Calculated results with some random noise added

crystal  space group  system  method  remark  result
m-zirconia  -  La_Zr  approximate HSE06  the host may rearrange around La_Zr(+1)  ε(+1/0) − E_v 0.35 eV
HfO2  Pca21  C on O's site next to Mg on Hf's site  approximate HSE06  -  ε(+1/−1) − E_v 3.82 eV
bixbyite indium oxide  -  Va_In–Zr_In complex  approximate HSE06  the host may rearrange around Zr_In–v_In(+1)  ε(+1/−2) − E_v 1.72 eV
silicon  -  S_Si–S_Si complex  approximate HSE06  -  ε(+1/0) − E_v 1.03 eV
zircon-type hafnium silicate  -  Al_Si  approximate HSE06  -  ε(+1/0) − E_v -0.02 eV
theta-alumina  -  N_O–Ga_Al complex  approximate HSE06  -  ε(+1/0) − E_v 0.94 eV
2H-WS2  P63/mmc  C on S's site next to a vacancy of W  approximate HSE06  -  ε(0/−1) − E_v 1.37 eV